Surrogate-model predictions

With estimated r2SCAN, we obtain for As substituting Si and migrating via a Si vacancy, q = +3 in 4H-SiC a migration barrier of 6.11 eV.